Estimated by a model fitted to DFT

compound & case & method & remark & location of ε(-2/-3) above the valence band edge [eV] \\
\hline
monoclinic HfO2 & Al substituting for Hf and the B_Hf substitutional defect on neighbouring sites & ML-estimated HSE06 & shallow levels aren't counted & 5.53 \\